Values estimated by a neural network for real and hypothetical materials (not simulated directly).

1. Ni50W13B37 amorphous alloy: ML-r2SCAN (remark: a learned potential made the glass) density 10.0 g cm⁻³
2. amorphous 27.4In2O3-53.5SiO2-19.1GeO2 (mol%): ML-r2SCAN+rVV10 (remark: a learned potential made the glass) density 4.5 g cm⁻³
3. amorphous Al51Ta37La12 oxide: ML-r2SCAN+rVV10 (remark: a learned potential made the glass) density 5.8 g cm⁻³
4. amorphous 34.2Ga2O3-65.8SiO2 (mol%): ML-r2SCAN+rVV10 (remark: a learned potential made the glass) density 3.4 g cm⁻³
5. amorphous 49.1In2O3-16.4B2O3-16.4Ga2O3-18.2SnO2 (mol%): ML-r2SCAN+rVV10 (remark: a learned potential made the glass) density 6.0 g cm⁻³
6. a-As7Te54S39: ML-r2SCAN+rVV10 (remark: a learned potential made the glass) density 4.6 g cm⁻³
7. a-Si0.59Y0.18Mg0.12Al0.11O1.44N0.196: ML-r2SCAN+rVV10 (remark: a learned potential made the glass) density 3.2 g cm⁻³
8. Ni55Ta36Co5Hf4 amorphous alloy: ML-r2SCAN (remark: a learned potential made the glass) density 13.2 g cm⁻³
9. a-Hf0.54Si0.39Al0.07O0.882N0.722: ML-r2SCAN+rVV10 (remark: a learned potential made the glass) density 7.0 g cm⁻³
10. a-P41Te32Se27: ML-r2SCAN+rVV10 (remark: a learned potential made the glass) density 4.3 g cm⁻³
11. amorphous 58.7In2O3-28.6ZnO-12.7WO3 (mol%): ML-r2SCAN+rVV10 (remark: a learned potential made the glass) density 6.8 g cm⁻³
12. amorphous 32.5Ga2O3-37.1HfO2-30.5ZnO (mol%): ML-r2SCAN+rVV10 (remark: a learned potential made the glass) density 6.6 g cm⁻³